Machine-learning estimates, not calculations

ML-estimated r2SCAN+rVV10 gives P-3m1 Ta2C(01-11) on P63/mmc NbSe2(0001) a work per unit area to separate the interface into two free surfaces of 1.96 J/m².
ML-estimated r2SCAN+rVV10 gives WP2(021) [Cmc21] on a TiN(100) [Fm-3m] substrate a work per unit area to separate the interface into two free surfaces of 1.68 J/m².
ML-estimated r2SCAN+rVV10 predicts that P-6m2 WN(10-10) on Fm-3m NaBr(100) (remark: this method failed a lab check: work of separation) has a work per unit area to separate the interface into two free surfaces of 0.36 J/m².
ML-estimated r2SCAN+rVV10 predicts that NdCd(111) [Pm-3m] on an Ag(100) [Fm-3m] substrate has a work per unit area to separate the interface into two free surfaces of 1.99 J/m².
ML-estimated r2SCAN+rVV10 predicts that I-42d CuBS2(101) on R-3m B6O(01-12) has a work per unit area to separate the interface into two free surfaces of 1.82 J/m².
ML-estimated r2SCAN+rVV10 gives RuAl(100) [Pm-3m] on a TbHg(100) [Pm-3m] substrate a work per unit area to separate the interface into two free surfaces of 4.45 J/m².
ML-estimated r2SCAN+rVV10 gives Pm-3m VIr3(110) on Pm-3m TmTl(110) a work per unit area to separate the interface into two free surfaces of 4.3 J/m².
ML-estimated r2SCAN+rVV10 gives ThTe(110) [Pm-3m] on a BaMoO3(100) [Pm-3m] substrate a work per unit area to separate the interface into two free surfaces of 2.28 J/m².
ML-estimated r2SCAN+rVV10 gives P63/mmc PtSb(10-10) on P63/mmc Ti2AlC(0001) a work per unit area to separate the interface into two free surfaces of 3.5 J/m².
ML-estimated r2SCAN+rVV10 gives YCu5(0001) [P6/mmm] on a FeSi(110) [P213] substrate (remark: this method failed a lab check: work of separation) a work per unit area to separate the interface into two free surfaces of 3.43 J/m².
ML-estimated r2SCAN+rVV10 gives ZrN(100) [Fm-3m] on a Ti3AlC(110) [Pm-3m] substrate a work per unit area to separate the interface into two free surfaces of 3.37 J/m².
ML-estimated r2SCAN+rVV10 predicts that CrO2(110) [P42/mnm] on a Po(100) [Pm-3m] substrate has a work per unit area to separate the interface into two free surfaces of 1.29 J/m².
ML-estimated r2SCAN+rVV10 gives Cmcm CaAg(010) on Pm-3m VTc(100) a work per unit area to separate the interface into two free surfaces of 2.56 J/m².
ML-estimated r2SCAN+rVV10 predicts that Fm-3m Ir(100) on Amm2 BaTiO3(010) (remark: this method failed a lab check: work of separation) has a work per unit area to separate the interface into two free surfaces of 1.67 J/m².
ML-estimated r2SCAN+rVV10 predicts that Al(100) [Fm-3m] on a MgGeO3(11-1) [C2/c] substrate (remark: this method failed a lab check: work of separation) has a work per unit area to separate the interface into two free surfaces of 1.46 J/m².
ML-estimated r2SCAN+rVV10 gives Ti(10-10) [P63/mmc] on a CsICl2(10-11) [R-3m] substrate (remark: this method failed a lab check: work of separation) a work per unit area to separate the interface into two free surfaces of 2.44 J/m².
ML-estimated r2SCAN+rVV10 predicts that a CuZn(110) coating on Ta-terminated TaN(0001) (ε-TaN structure) (remark: this method has passed no lab check, and failed one on pairs that react) has a reversible work per unit area to separate the interface into two free surfaces of 4.92 J/m².
ML-estimated r2SCAN+rVV10 predicts that LaPt2(111) [Fd-3m] on a Ba3V2O8(0001) [R-3m] substrate (remark: this method failed a lab check: work of separation) has a work per unit area to separate the interface into two free surfaces of 1.75 J/m².
ML-estimated r2SCAN+rVV10 predicts that YPO4(110) [I41/amd] on a MgMoN2(0001) [P63/mmc] substrate has a work per unit area to separate the interface into two free surfaces of 0.99 J/m².
ML-estimated r2SCAN+rVV10 gives Pm-3m VIr3(110) on I-42d CuGaS2(101) (remark: this method failed a lab check: work of separation) a work per unit area to separate the interface into two free surfaces of 2.33 J/m².
ML-estimated r2SCAN+rVV10 gives P63/mmc MnAs(10-10) on Cmme Pb2OClF(010) (remark: this method failed a lab check: work of separation) a work per unit area to separate the interface into two free surfaces of 0.55 J/m².
ML-estimated r2SCAN+rVV10 gives Pd(110) [Fm-3m] on a PdSb2(110) [Pa-3] substrate a work per unit area to separate the interface into two free surfaces of 3.42 J/m².
ML-estimated r2SCAN+rVV10 gives NiSi2(110) [Fm-3m] on an OsAl2(001) [I4/mmm] substrate (remark: this method failed a lab check: work of separation) a work per unit area to separate the interface into two free surfaces of 2.31 J/m².
ML-estimated r2SCAN+rVV10 predicts that TaNi2(112) [I4/mmm] on a GeO2(100) [P42/mnm] substrate (remark: this method failed a lab check: work of separation) has a work per unit area to separate the interface into two free surfaces of 2.68 J/m².